Q: What does ML-r2SCAN+rVV10 with HSE06 band edges give for InGaAs₂(100) [zincblende (110)] grown on TlBiS₂(0001), lattice match 2?
A: The valence band offset (InGaAs₂ relative to TlBiS₂) is -0.14 eV.

Q: What does ML-r2SCAN+rVV10 with HSE06 band edges give for RbLaSe₂(10-14) grown on ZrCoBi(110)?
A: The valence band offset (RbLaSe₂ relative to ZrCoBi) is -1.78 eV.

Task: estimate the ML-r2SCAN+rVV10 with HSE06 band edges result for Fd-3m CoAl2O4(111) on Pm-3m KMgF3(100).
Answer: valence band offset (CoAl₂O₄ relative to KMgF₃) 4.06 eV

Q: What does ML-r2SCAN+rVV10 with HSE06 band edges give for MgGeP₂(001) grown on RuTe₂(100)?
A: The valence band offset (MgGeP₂ relative to RuTe₂) is 0.23 eV.

Q: What does ML-r2SCAN+rVV10 with HSE06 band edges give for Fm-3m LiBr(110) on Fm-3m RbF(100), fit 2?
A: The valence band offset (LiBr relative to RbF) is 1.67 eV.

Q: What does ML-r2SCAN+rVV10 with HSE06 band edges give for AlGaN₂(010) [wurtzite (10-10)] grown on Sr₄As₂O(001), lattice match 2?
A: The valence band offset (AlGaN₂ relative to Sr₄As₂O) is -1.69 eV.

Q: What does ML-r2SCAN+rVV10 with HSE06 band edges give for Li₂S(111) grown on CsO(011)?
A: The valence band offset (Li₂S relative to CsO) is -2.28 eV.

Q: What does ML-r2SCAN+rVV10 with HSE06 band edges give for BaTiF₆(01-12) grown on cubic SrSnO₃(110)?
A: The valence band offset (BaTiF₆ relative to SrSnO₃) is -3.18 eV.